Estimates, from a fitted model

compound | ML-estimated elastic constant C11 [GPa]
Mn0.9977Pd0.0023 | 170
Mn23In23Ni54 | 140
HgOsCl$_6$ | 23
La0.78Gd0.22 | 47
La1.94Al0.06O3 [P-3m1] | 190
Tl$_{0.11}$Si$_{0.89}$ | 150
Fe$_{0.95}$Ti$_{1.05}$O$_3$ | 310
InSb$_{0.96}$Co$_{0.04}$ | 65